Estimated by a model fitted to DFT

- film of Bi$_{2}$Ru$_{2}$O$_{7}$(110) [Fd-3m] on CaSO$_{4}$(010) [Cmcm]: ML-predicted r2SCAN+rVV10 (remark: this method failed a lab check: work of separation) work of separation 0.52 J/m^2
- film of Nb$_{5}$Si$_{3}$(101) [I4/mcm] on MoO$_{2}$(10-1) [P2$_{1}$/c]: ML-predicted r2SCAN+rVV10 work of separation 2.65 J/m^2
- Sn(100) in contact with Sn-terminated CaSnO$_{3}$(010) (orthorhombic perovskite structure): ML-predicted r2SCAN+rVV10 (remark: this method failed a lab check: a work of adhesion's change between two substrates) work of separation 1.15 J/m^2
- P6/mmm YGa2(0001) on F-43m ZnSe(111)A: ML-predicted r2SCAN+rVV10 (remark: this method failed a lab check: work of separation) work of separation 2.01 J/m^2
- film of Cu$_{3}$TaS$_{4}$(100) [P-43m] on Ag$_{2}$ZnSnS$_{4}$(001) [I-42m]: ML-predicted r2SCAN+rVV10 work of separation 0.88 J/m^2
- Cmcm ZrSi2(001) on Pbcn V2C(110): ML-predicted r2SCAN+rVV10 work of separation 4.21 J/m^2
- P63/mmc Er(0001) on Fm-3m HfO2(111): ML-predicted r2SCAN+rVV10 (remark: this method failed a lab check: work of separation) work of separation 2.28 J/m^2
- film of RuO$_{2}$(110) [P4$_{2}$/mnm] on RuTe$_{2}$(100) [Pa-3]: ML-predicted r2SCAN+rVV10 (remark: this method failed a lab check: work of separation) work of separation 1.53 J/m^2
- film of ScPd$_{3}$(110) [Pm-3m] on BaO(100) [Fm-3m]: ML-predicted r2SCAN+rVV10 (remark: this method failed a lab check: work of separation) work of separation 1.74 J/m^2
- Fd-3m YRh2(111) on Pm-3m ThTe(100): ML-predicted r2SCAN+rVV10 work of separation 3.69 J/m^2
- film of Co$_{2}$FeSi(100) [Fm-3m] on CaTiO$_{3}$(010) [Pnma]: ML-predicted r2SCAN+rVV10 (remark: this method failed a lab check: work of separation) work of separation 2.69 J/m^2
- film of Mo$_{2}$C(010) [Pbcn] on Na(110) [Im-3m]: ML-predicted r2SCAN+rVV10 work of separation 1.74 J/m^2